Estimates, from a fitted model

Property summary for BaNa2BeF6: ML-estimated melting point, 1048 K.
What's the ML-estimated melting point of SrSi2Ni2? It's 1940 K.
Meanwhile, the ML-estimated point of fusion of YPtGe is 1500 K.
P-62m CoGeNi, ML-estimated T_m: 1294 K (RT)